A fitted model's guesses for known or invented materials (not simulated directly):

| crystal | space group | functional | maximum polar LO phonon wavenumber [cm-1] |
|---|---|---|---|
| Cd$_{4}$CoSbO$_{8}$ | Cmmm, #65 | ML-r2SCAN+U and HSE06 | 708 |
| silver diphosphide | C2/c, #15 | ML-r2SCAN | 452 |
| Rb2Mg2Si2O7 | Pnn2 | ML-r2SCAN | 1067 |
| LuAg$_{3}$Te$_{3}$ | R$\bar{3}$, #148 | ML-r2SCAN+rVV10 and r2SCAN | 158 |
| K$_{3}$Be$_{2}$AgGe$_{2}$S$_{8}$ | P$\bar{1}$, #2 | ML-r2SCAN and r2SCAN+rVV10 | 601 |
| HgCo2Cl6 | P-31m | ML-r2SCAN+U and HSE06 | 285 |
| triclinic Be4 Cl4 Cs2 O6 Sc1 Y1 | P-1 | ML-r2SCAN | 1054 |
| AgZn$_{3}$GaS$_{5}$ | R3, #146 | ML-r2SCAN | 377 |
| BeScInS4 | Imma | ML-r2SCAN | 538 |
| Ca$_{5}$Sb$_{3}$F | I4/mcm, #140 | ML-r2SCAN+rVV10 and r2SCAN | 330 |
| K2LiVCl6 | C2/m | ML-r2SCAN+U and HSE06 | 386 |
| CuNiAl$_{2}$Te$_{4}$ | I$\bar{4}$, #82 | ML-r2SCAN+rVV10 and r2SCAN | 337 |
| Cr4BiAs3O12 | C2/c | ML-r2SCAN | 816 |
| Mg$_{4}$In$_{2}$AsPO$_{10}$ | Pbam, #55 | ML-r2SCAN+U and HSE06 | 1062 |
| CuHgCd$_{2}$Se$_{4}$ | P1, #1 | ML-r2SCAN+rVV10 and r2SCAN | 219 |
| Y$_{2}$TeSiO$_{8}$ | I$\bar{4}$, #82 | ML-r2SCAN | 948 |
| PbCdS$_{2}$ | Fd$\bar{3}$m, #227 | ML-r2SCAN+U+rVV10 and HSE06 | 246 |
| ordered Cd$_{0.5}$Zn$_{0.5}$S | Pmc2$_{1}$, #26 | ML-r2SCAN | 335 |
| SrCo(TeO4)2 | P-1 | ML-r2SCAN+U and HSE06 | 809 |
| Sr$_{3}$GeSe$_{3}$S | R3m, #160 | ML-r2SCAN and r2SCAN+rVV10 | 292 |
| Y2GeO4 | I4/mmm | ML-PBEsol+U | 658 |
| Li4RuH6 | R-3c | ML-r2SCAN | 1742 |
| K$_{2}$MoO$_{2}$Se$_{2}$ | C2/c, #15 | ML-r2SCAN and r2SCAN+rVV10 | 904 |
| CaZnSe$_{2}$ | Pna2$_{1}$, #33 | ML-r2SCAN | 273 |
| MnGeTeO$_{6}$ | P2$_{1}$, #4 | ML-r2SCAN+U and HSE06 | 782 |
| CeMnI$_{6}$ | P$\bar{3}$1m, #162 | ML-r2SCAN+U+rVV10 and HSE06 | 192 |
| AgScV$_{2}$O$_{8}$ | P$\bar{1}$, #2 | ML-r2SCAN | 992 |
| SrCu$_{2}$GeS$_{4}$ | I222, #23 | ML-r2SCAN | 405 |
| Sb$_{2}$O(SO$_{4}$)$_{2}$ | P4$_{1}$2$_{1}$2, #92 | ML-r2SCAN | 1292 |
| ScP5 | P21/m | ML-r2SCAN | 496 |
| cobalt pyrovanadate | C2/m, #12 | ML-PBEsol+U | 991 |
| ordered Mg$_{0.5}$Hg$_{0.5}$SnP$_{2}$ | I$\bar{4}$, #82 | ML-r2SCAN+rVV10 and r2SCAN | 378 |